| Crystal | Symmetry | Case | Method | Remark | Result |
|---|---|---|---|---|---|
| Cs4O12PdPt2Rb8 | C2/m, no. 12 | - | ML-r²SCAN | - | estimated band gap 0.33 eV |
| non-crystalline (ZrO2)0.64(CaO)0.36 | - | - | ML-r²SCAN+rVV10 | a learned potential made the glass | formation energy -3.56 eV/atom |
| Ca2CdTe3 | Pnma, no. 62 | - | ML-r²SCAN | - | static dielectric constant 15.5 |
| In2Te3 | I41md, no. 109 | Sb_Te | ML-r²SCAN+rVV10 with HSE06 band edges | further charges may be stable | transition level above valence band (0/-1) 0.58 eV |
| BGaPb8S16 | Pm, no. 6 | - | ML-r²SCAN | - | estimated band gap 1.12 eV |
| YAsO4 | I41/amd | (100) surface, from the bulk band edges | ML-r²SCAN | - | ionization energy 8.26 eV |
| YGa on amorphous HfO2 with 4.5 O/nm² between them | - | - | ML-r²SCAN | a learned potential made the glass; this method failed a lab check | effective work function 3.47 eV |
| RbSb2 | C2/m, no. 12 | Te_Sb | ML-r²SCAN+rVV10 with HSE06 band edges | further charges may be stable | transition level above valence band (0/-1) 0.46 eV |